TaNi2Pt2 (P4/mmm); ML-r²SCAN; modulus of rigidity 104 GPa
K2FeF6 (C2/m, no. 12), (401) surface; ML-r²SCAN; VBM depth below vacuum 7.70 eV
melt-quenched amorphous P25Te31S44; ML-r²SCAN+rVV10 (remark: a learned potential made the glass); modulus of elasticity in tension 16.0 GPa
La6Cu2Sn18Au (P3); ML-r²SCAN; compression modulus 59 GPa
D019 MoIr3, vacancy-mediated iridium self-diffusion, path: the easiest; ML-r²SCAN on a learned potential's paths; migration barrier 2.99 eV
P43212 ZnP2(001) on R-3c Al2O3(01-12), lattice match 2; ML-r²SCAN+rVV10 with HSE06 band edges; valence-band offset (film minus the substrate) 3.24 eV
SrRh2Zn3 (F-43m, no. 216); ML-r²SCAN; estimated band gap 0.00 eV
NbS4 (C2/c, no. 15), fluorine dopant on a sulfur site; ML-HSE (remark: further charges may be stable); (0/1-) level relative to the valence band maximum 0.48 eV
Ca3Rh2Ge3O12 (Ia-3d, no. 230), (110) surface, from the bulk band edges; ML-r²SCAN; VBM depth below vacuum 5.84 eV
K2RbAlAs2 (Ibam); ML-r²SCAN+rVV10; valence-band hole effective mass 1.39 m₀
LiErZn7Te9 (P21/c, no. 14); ML-r²SCAN+rVV10; compression modulus 43.0 GPa
N-terminated diamond(001)/NbSi2 interface; ML-r²SCAN; interface energy 3.41 J m⁻²